Estimated by a model fitted to DFT

compound	space group	case	functional	remark	result
3C-SiC	F-43m	single Ni interstitial adjacent to a single Co atom replacing C	surrogate HSE06	shallow levels aren't counted	CBM-referenced depth of ε(+2/+1) 1.75 eV
polar orthorhombic HfO2	-	Te_O-Na_i pair	ML-predicted HSE06	-	binding energy (positive if they attract) (Te_O(0) + Na_i(-1) → Te_O–Na_i(-1)) 0.8 eV